Estimates from a network trained on simulations for known or invented materials

With ML-DFT-r2SCAN, we obtain for Sr3ZrTi2O9 (P-3m1) an elastic modulus c33 of 322 GPa.